Within ML-HSE06 hybrid DFT, Rb₃CdNp₂O₉ (space group P3m1) is found to have a predicted minimum direct band gap of 2.90 eV.
The neutral Ga vacancy (VGa) in SGa₂ (space group Fm-3m) (at the Ga-rich extreme) was studied in ML-r2SCAN meta-GGA, where its energy of formation with atoms fixed at their unrelaxed positions equals 0.67 eV.